Estimates, from a fitted model

Columns: ML-estimated thermal conductivity [W/mK]; ML-estimated indentation hardness [GPa]; ML-estimated shear modulus [GPa]; ML-estimated formation enthalpy [eV/atom]
Cu₉Cd₂Nd, 43.4 5.0 42.3 -0.11
HgV₂BaO₇, 1.15 3.23 21.8 -2.31
Zr₀.₈Ti₀.₂CoSb, 11.6 7.9 80 -0.76
Fe₄GdCa₁₂, 4.56 1.13 12.5 0.00
CuBa₂S₂Cl₂, 1.03 1.67 20.1 -2.03
YCuSb, 4.59 3.57 47.7 -0.77
Sr₀.₂Yb₀.₀₂Mg₀.₈SiN₂O₀.₀₃, 7.3 15.6 95 -1.43
BiNaSeO, 0.92 1.27 23.4 -1.11
Cd₀.₂₃Mn₀.₇₇Te, 2.14 1.14 11.9 -0.50
BaFPbAsS3, 0.66 1.14 15.9 -1.41
KPN₂, 8.2 8.8 62 -0.83
MgSb₉P₃Rh₄, 2.65 6.1 49.0 -0.37
CuRb₂O₂, 1.72 2.25 14.3 -1.23
Pb₂RbCl₅, 0.472 0.341 9.4 -1.50
GeC (P63mc), 443 23.0 162 0.12
K2FeS2, 1.84 1.21 12.0 -1.15
Bi2SeS2, 1.02 1.24 21.8 -0.32
Bi₃K₁₁S₁₀, 0.84 0.74 9.5 -1.12
KLuTe₂O₈, 3.05 5.1 40.7 -1.92
TmPNi, 14.3 6.6 65 -1.26
tetragonal IrTbSi₃ (I4mm), 20.9 6.1 67 -0.82
Rb₂NaI₃, 0.88 0.155 5.9 -1.63
Bi₂Zr, 12.0 2.09 37.7 -0.46
Bi₂ZnRb₂O₅, 1.12 2.90 19.7 -1.49